- amorphous TiO2 on 3C-SiC: ML-r2SCAN with hybrid band edges, after melting in r2SCAN (remark: this method failed a lab check) electron barrier 0.7 eV